ML estimates for real and hypothetical materials:

## niobium pentoxide (C2/m, no. 12)
ML-r2SCAN+rVV10 results
incompressibility: 153 GPa